Surrogate-model predictions

crystal  theory  remark  work of separation [J/m²]
Bi (0001) coating on B-terminated aluminium diboride-structured ScB2 (0001)  ML-r2SCAN+rVV10  this method has passed no lab check, and failed one on pairs that react  1.6
orthorhombic TiB (210)/hexagonal YCo5 (11-21)  ML-r2SCAN+rVV10  -  4.4
Ni (001) coating on rutile-structured OsO2 (110)  ML-r2SCAN+rVV10  this method has passed no lab check, and failed one on pairs that react  2.8
Au (001) coating on FeSi-structured RhSi (110)  ML-r2SCAN+rVV10  this method has passed no lab check, and failed one on pairs that react  2.5